Estimated by a model fitted to DFT

formula & system & method & binding energy of the complex (energy cost of separating the pair) for neutral defects [eV] \\
\hline
m-ZrO2 & germanium at the zirconium position next to manganese at the zirconium position & estimated HSE06 & 0.18 \\